In place of calculations or measurements, all entries below give a machine-learned model's estimate of what the named method would yield. Some random noise has been added.

With estimated r²SCAN, the interfacial dopant segregation energy for substitutional germanium in the interfacial region of PdCu3 (relaxed from COD 5910109)/Si(110) (remark: an idealized interface) is 0.2 eV.
When the Li_i defect added to a cluster of one Mg substituted next to a vacancy in α-Ge is treated with estimated HSE06, the interstitial detachment energy (cost of moving the added interstitial far from the cluster, all species neutral) is 1.9 eV.
For a system consisting of Ag(001) in contact with SrMoO3(110) across an interface containing 9.8 boron atoms per square nanometre (remark: this method has passed no lab check, and failed one on pairs that react), the estimated r2SCAN+rVV10 separation energy per unit area (after relaxation, impurity kept on the side that minimizes the energy) is 2.13 J/m².
For the Re(0001)-on-rutile-structured TiO2(101) interface carrying 1.1e15 atoms/cm² of fluorine (remark: this method failed a lab check: a work of adhesion's change between two substrates), the estimated r2SCAN+rVV10 work of separation (relaxed, with the impurity staying on whichever surface gives the lower energy) is about 0.9 J/m².
Checked the estimated HSE06 binding energy (positive if they attract) (between neutral defects) for a chromium–copper defect pair (Crᵢ–Cuᵢ) in ferroelectric orthorhombic HfO₂ and got 0.69 eV.
For the Ru2Si (Co2Si type)/Ge(110) interface with one tungsten atom in an interstitial position (remark: an idealized interface), we find the estimated r²SCAN segregation energy (dopant energy at the best interface site minus that inside the semiconductor) to be about -3.47 eV.
For the interfacial segregation energy for an extra tantalum atom between lattice sites at the interface between ScSi and SiGe(110) (remark: an idealized interface), the estimated r²SCAN value is -2.21 eV.
Result for the defect in α-germanium made by adding the Ag_i defect to a single BV defect, estimated HSE06 level, sequential binding energy (energy with which the preformed neutral cluster holds one further neutral interstitial): 3.9 eV.
Estimated r²SCAN | a substitutional indium atom at the plane of contact between Y3Si5 and SiGe(100) (remark: an idealized interface) | dopant segregation energy | -0.9 eV
With estimated r2SCAN+rVV10, the relaxed work of separation (impurity left on the energetically preferred surface) for Al3Sc(111) bonded to C49-structured TiSi2(001) with boron impurities at 3.5e14 cm⁻² in between (remark: this method has passed no lab check, and failed one on pairs that react) is about 2.1 J/m².
With estimated HSE06, the interstitial-to-cluster binding energy for an extra sulfur atom between lattice sites bound to a cluster of three Mg substituted next to a vacancy in diamond-cubic Ge (Fd-3m) (remark: all defects neutral) is 4.4 eV.
Q: What is the estimated r²SCAN bulk-to-interface transfer energy (dopant energy at the best interface site minus that in the semiconductor) for interstitial sodium at the interface between Al and Si(111) (remark: an idealized interface)? A: -1.4 eV.
The estimated HSE06 prediction for the binding energy (positive if they attract) (between neutral defects) of Ba on Hf's site next to Bi on Hf's site in HfZrO4 (Pc, an ordered alloy) is about 3.5 eV.
Going by estimated r²SCAN, the separation energy per unit area (after relaxation, impurity kept on the side that minimizes the energy) for CuPd(110) bonded to rutile-structured GeO2(110) with 9.3 atoms of oxygen per square nanometre in between (remark: not checked against measurements) should be 0.1 J/m².
Q: What is the estimated r²SCAN work of separation for ZnGa2O4(001) coated with Ir(111), with 1.1e15 silicon atoms per square centimetre at the boundary (remark: not checked against measurements)? A: 0.9 J/m².
Next is Bi(0001) in contact with corundum-structured Al2O3(0001) across an interface containing 2.2e14 titanium atoms per square centimetre (remark: this method failed a lab check: a work of adhesion's change between two substrates), where estimated r2SCAN+rVV10 puts the interfacial work of separation (both surfaces relaxed, impurity retained by the one that binds it more strongly) at 1.18 J/m².
For interstitial Zn next to interstitial Cl (Znᵢ–Clᵢ) in MgO (Fm3̄m), we find the estimated HSE06 binding energy (positive if they attract) (between neutral defects) to be 7.0 eV.
